Estimates, from a fitted model

Columns: ML-estimated band gap [eV]; ML-estimated Debye characteristic temperature [kelvins]; ML-estimated polycrystalline Young's modulus [GPa]; ML-estimated melting point [K]
As1 Ho3 Nb1 O16 V3 3.31 440 140 1716
Pb0.94Sr0.06Se 0.31 170 67 1337
RbBiO3 2.26 240 62 1188
Cu2 Se4 Tl2 V1 1.17 170 38 992
monoclinic Ge1 La2 Na2 S6 (Cc, no. 9) 3.09 250 50 1254
Al1 Sb1 Se4 Tl2 1.48 140 25 854
K1 O7 Se2 Ta1 4.52 280 57 1126
Ca5 Co2 O21 Sr3 Ta4 2.58 450 190 2091
Na2MnPtO5 1.40 400 130 1411
rhombohedral H2 O6 Pb1 S2 (R-3m, no. 166) 4.59 260 39 680
La3Ga4.49Al0.51SnO14 4.73 410 130 1860
tetragonal Bi1 Ho1 O8 V2 (I41/amd, no. 141) 2.69 350 110 1656
Ge0.14TePb0.86 0.30 170 59 1085
Sr0.4Ba3.6SbPO 1.04 200 55 1551
ZnSe0.95O0.05 2.49 270 76 1657
Cl6 Cs4 Zn1 6.53 140 18 810